Values estimated by a neural network for real and hypothetical materials (not calculations).

Within ML-DFT-r2SCAN, the (100) surface of Li2CO3 in P21/m (from the bulk band edges) is found to have an ionization energy of 6.19 eV.
Within ML-r2SCAN with HSE06 band edges, Zr5Ge3 on β-Ga2O3(100) (remark: this method failed a lab check) is found to have a Schottky barrier height for electrons of 0.15 eV.
AgNbO3/Ba0.5Pb0.5SnO3, pseudomorphic on SrZr0.5Sn0.5O3(001) was studied in an ML model of a dielectric-dependent hybrid + SOC (remark: this method failed a lab check), where its CBM of Ba0.5Pb0.5SnO3 relative to AgNbO3 equals 0.16 eV.
Within ML-r2SCAN+rVV10, Ta3Rh2I7Cl11 in Cmc21, no. 36 is found to have an electron effective mass of 8.3 m₀.
R-3c LaAlO3(0001) on I4/mmm Nd2O2Te(103) was studied in ML-r2SCAN+rVV10 (remark: this method failed a lab check), where its work per unit area to separate the interface into two free surfaces equals 1.31 J/m2.
Within ML-r2SCAN with HSE06 band edges, Ni on Zn's site in Ag2ZnSnS4 in I-42m (in the growth that favours it most) (remark: further charges may be stable) is found to have a formation energy ΔE_f with the Fermi level at the center of the bandgap of 0.40 eV.
Within ML-r2SCANh, SrZrTeO6 in P312, no. 149 is found to have a static k value of 10.9.
Mg4Ta4TlBi2P10 in P-4m2 was studied in ML-DFT-r2SCAN, where its bulk modulus B equals 83 GPa.
Within ML-DFT-r2SCAN, TlAlAs2S5 in P1, no. 1 is found to have an E_form of -0.52 eV per atom.
amorphous As71Ta29 oxide was studied in an ML model of a learned potential, where its mass density equals 4.64 g/cm3.
A neutral vacant oxygen site in P2PdWO7 in P63/mmc, no. 194 (O-rich) was studied in ML-DFT-r2SCAN, where its defect formation energy equals 4.04 eV.
Within ML-GW (G0W0 from r2SCAN), Fr2RbHgF6 in Cm, no. 8 is found to have an estimated band gap E_g of 3.17 eV.